Machine-learning estimates, not calculations

crystal; method; remark; work of separation [J/m²]
Pnma Cr3C(010)/Fddd TiGe2(001) interface; surrogate r²SCAN+rVV10; -; 4.89
R-3c Al2O3(01-12)/P63mc PbI2(0001) [4H polytype] interface; surrogate r²SCAN+rVV10; -; 0.28
P-62m Pd2Ge(10-10)/Pnnm CuSe2(010) interface; surrogate r²SCAN+rVV10; -; 1.41
R-3c InF3(10-14)/P2/c InTaO4(110) interface; surrogate r²SCAN+rVV10; -; 2.22
Pnma MoGe2(100)/Pm-3m NdCd(100) interface; surrogate r²SCAN+rVV10; -; 3.04
film of Ag(111) on AlF3(11−20); surrogate r²SCAN+rVV10; this method failed a lab check: a work of adhesion's change between two substrates; 0.28
Pm-3n V3Si(111)/P63/mmc ScAl3C3(0001) interface; surrogate r²SCAN+rVV10; this method failed a lab check: work of separation; 3.08
Pbca HfO2(010)/Pnma GdAlO3(100) interface; surrogate r²SCAN+rVV10; -; 2.98